* MgCd2ZnTe4 [I-4], (001) surface plane: ML-DFT-r2SCAN surface energy 0.4 J/m^2
* a-Co0.69Cr0.2Zr0.11: ML-DFT-r2SCAN (remark: a learned potential made the glass; the modulus is about 15% above a fully relaxed glass's) E 136 GPa
* 1L WSSe (Se side down)/Y(0001): ML-r²SCAN+rVV10 with HSE06 band edges (remark: this method failed a lab check) φ_Bn 0.6 eV
* 1L MoS2/Ta2Se: ML-r²SCAN+rVV10 with HSE06 band edges (remark: this method failed a lab check) φ_Bn 0.1 eV
* crystalline TiNbN2 on amorphous ZrO2: ML-DFT-r2SCAN (remark: a learned potential made the glass; this method failed a lab check) eWF 3.7 eV
* Y2NCl3 [Ibca]: ML-GW (G0W0@HSE06) predicted energy gap 5.4 eV
* Hg6Tl [P4/mmm], (101) surface plane: ML-r²SCAN+rVV10 WF 4.1 eV
* A-type Tb2O3, (0001) surface plane: ML-DFT-r2SCAN (remark: 4f levels left out) ionization energy 6.5 eV
* Ni3Ga2As [P-6m2], (10-11) surface: ML-DFT-r2SCAN fluorine adsorption energy calculated with the r²SCAN functional -0.8 eV
* amorphous Si53Y34Mg13 oxynitride with 17% N: ML-DFT-r2SCAN (remark: a learned potential made the glass) ΔE_f -2.9 eV/atom
* Ta2O5/GaSb insulator-semiconductor interface: ML-r²SCAN with hybrid band edges (remark: a learned potential made the glass; this method failed a lab check) CBO (Ta2O5 relative to GaSb) 1.3 eV
* Ni(111) on MgTiO3(01-12), fit 2: ML-r²SCAN+rVV10 (remark: this method failed a lab check) work of interfacial separation 1.5 J/m^2
* a-Co0.62B0.16Ir0.14Ta0.08: ML-DFT-r2SCAN (remark: a learned potential made the glass; the modulus is about 15% above a fully relaxed glass's) E 175 GPa
* Al4Sb3As [P-43m], Fe in an interstitial position (Fe_{i}), at the chemical potential limit most favorable to the defect: ML-r²SCAN+rVV10 with HSE06 band edges (remark: further charges may be stable) defect formation energy at mid-gap 2.3 eV
* InxGa1−xAs (x = 0.9375)/In0.6875Al0.3125As0.625P0.375 on InP(001): ML-HSE06 + SOC (remark: this method failed a lab check) CBO (In0.6875Al0.3125As0.625P0.375 relative to In0.9375Ga0.0625As) 0.6 eV
* ZnxMg1−xTe (x = 0.0625)/InAs on InAs0.875P0.125(001): ML-HSE06 + SOC (remark: this method failed a lab check) CBO (InAs relative to Zn0.0625Mg0.9375Te) -1.6 eV